Estimated by a model fitted to DFT

surrogate r²SCAN run on Ni1 Si2 (#225), interstitial fluorine (F_i) diffusion, fluorite-type finished: migration barrier = 0.71 eV
ML-estimated HSE06 run on beta-Si3N4, nearest-neighbor Be_i–O_i pair finished: binding energy for (Be_i–O_i)^{2+} from Be_i^{2+} + O_i^{0} (energy cost of separating the pair) = 0.61 eV
estimated HSE06 run on alpha-quartz SiO2, nearest-neighbor F_O–S_O pair finished: binding energy for (F_O–S_O)^{2+} from F_O^{+} + S_O^{+} (energy cost of separating the pair) = -0.47 eV
ML-estimated r²SCAN run on C1 Si1 (#186), diffusion of silicon-site manganese via silicon vacancies, 4H, q = -1 finished: migration barrier = 4.21 eV
surrogate HSE06 run on InGaZnO4 (P2/m), Mn on Zn's site next to Nb on Zn's site, an ordered alloy (remark: shallow levels aren't counted) finished: triple donor level (3+/2+) above Ev = 2.03 eV
estimated HSE06 run on bixbyite Sc2O3, pair made of the scandium vacancy and vanadium at an interstitial site finished: binding energy for (V_Sc–vanadium_i)^{2+} from V_Sc^{-} + vanadium_i^{3+} (energy cost of separating the pair) = 3.5 eV
ML-estimated HSE06 run on hexagonal GaN, nearest-neighbor Cl_N–Ga_i pair finished: binding energy for (Cl_N–Ga_i)^{5+} from Cl_N^{2+} + Ga_i^{3+} (energy cost of separating the pair) = -2.38 eV
surrogate HSE06 run on sapphire (Al2O3), nearest-neighbor Sr_Al–Co_i pair finished: binding energy for (Sr_Al–Co_i)^{+} from Sr_Al^{-} + Co_i^{2+} (energy cost of separating the pair) = 1.14 eV
estimated HSE06 run on Hf1 O4 Zr1 (#7), nearest-neighbor C_O–Fe_Hf pair, ordered alloy phase (remark: shallow levels aren't counted) finished: transition level (5+/4+) above Ev = 1.83 eV
surrogate HSE06 run on wurtzite AlN (#186), nearest-neighbor As_N–V_Al pair finished: binding energy for neutral defects (energy cost of separating the pair) = 4.35 eV
ML-predicted HSE06 run on Si-I, nearest-neighbor N_Si–Pd_Si pair finished: binding energy for (N_Si–Pd_Si)^{+} from N_Si^{+} + Pd_Si^{0} (energy cost of separating the pair) = 1.5 eV
ML-HSE06 run on C-type Y2O3, nearest-neighbor B_Y–Sn_Y pair finished: binding energy for (B_Y–Sn_Y)^{3+} from B_Y^{2+} + Sn_Y^{+} (energy cost of separating the pair) = 0.31 eV
ML-predicted HSE06 run on monoclinic HfO2 (P21/c), Mg on Hf's site next to O on Hf's site (remark: shallow levels aren't counted) finished: transition level (4-/5-) above Ev = 4.78 eV
ML-HSE06 run on bixbyite In2O3, nearest-neighbor Cu_In–Na_In pair (remark: shallow levels aren't counted) finished: double acceptor level (-/2-) above Ev = 1.43 eV
surrogate HSE06 run on zinc-blende ZnSe (F-43m), C on Se's site next to K on Zn's site finished: binding energy for Fermi level in the middle of the gap (energy cost of separating the pair) = 0.13 eV
estimated HSE06 run on monoclinic ZrO2 (P21/c), S on O's site next to interstitial Cl (remark: shallow levels aren't counted) finished: transition level (5+/3+) above Ev = 1.21 eV
surrogate HSE06 run on B4 ZnO, nearest-neighbor Sr_Zn–V_Zn pair (remark: shallow levels aren't counted) finished: double acceptor level (-/2-) below Ec = 1.29 eV
ML-estimated HSE06 run on C (Fd-3m), Te on C's site next to interstitial N finished: binding energy for (Te_C–N_i)^{-} from Te_C^{0} + N_i^{-} (energy cost of separating the pair) = 1.52 eV
surrogate HSE06 run on N2 O1 Si2 (#36), nearest-neighbor Zn_Si–K_i pair finished: binding energy for (Zn_Si–K_i)^{3-} from Zn_Si^{2-} + K_i^{-} (energy cost of separating the pair) = -0.23 eV
ML-predicted HSE06 run on bromellite (BeO), nearest-neighbor V_Be–Li_i pair (remark: shallow levels aren't counted) finished: acceptor level (0/-) below Ec = 7.94 eV
ML-HSE06 run on diamond-cubic Ge (Fd-3m), Te on Ge's site next to interstitial Na finished: binding energy for neutral defects (energy cost of separating the pair) = 0.13 eV
ML-estimated r²SCAN run on Ga2 O3 (#12), interstitial phosphorus (P_i) diffusion, β-phase, q = +1 finished: migration barrier = 0.97 eV
ML-estimated HSE06 run on 2H-MoS2 (#194), nearest-neighbor Cl_S–In_Mo pair finished: binding energy for (Cl_S–In_Mo)^{-} from Cl_S^{+} + In_Mo^{2-} (energy cost of separating the pair) = 1.36 eV
ML-predicted HSE06 run on α-SnO (P4/nmm), N on O's site next to interstitial Cr finished: binding energy for neutral defects (energy cost of separating the pair) = 1.38 eV